These calculated values have been blurred a little, so none is exact

crystal, space group, case, functional, remark, result
α-Al2O3, "R-3c, no. 167", nearest-neighbor O_{i}–H_{i} pair, approximate hybrid DFT (HSE06), -, (2+/+) level relative to the valence band maximum 1.05 eV
wurtzite GaN, -, nearest-neighbor In_{Ga}–Fe_{Ga} pair, approximate hybrid DFT (HSE06), -, (0/−) level relative to the valence band maximum 2.31 eV
zinc blende GaAs, -, nearest-neighbor V_{Ga}–In_{Ga} pair, approximate hybrid DFT (HSE06), In_Ga–v_Ga can rearrange into a lower defect, (0/−) level relative to the valence band maximum 0.65 eV
beta-Si3N4, P63/m, Hf on Si's site next to O on N's site, approximate hybrid DFT (HSE06), the host may rearrange around Hf_Si–O_N(-1), (+/−) level relative to the valence band maximum 4.16 eV